{"formula": "KNaMnH9", "sg": "Pnma", "case": "at 300 K", "xc": "ML-DFT-r2SCAN", "isotopically pure lattice thermal conductivity [W/(m K)]": 1.8}
{"formula": "MnAl3CrAs5", "sg": "Cmmm", "xc": "ML-DFT-r2SCAN", "bulk modulus [GPa]": 80}